Surrogate-model predictions

estimated HSE06 gives interstitial Co next to interstitial Li in monoclinic HfO2 (space group P21/c) (remark: shallow levels aren't counted) a (0/2−) charge transition level below the CBM of 0.12 eV.

ML-estimated HSE06 predicts that a Li-for-Al substitution adjacent to a C-for-O substitution in sapphire (Al2O3) has a binding energy Eb (C_O′ + Li_Al′′ -> (C_O–Li_Al)′′′, energy released on pairing) of -1.32 eV.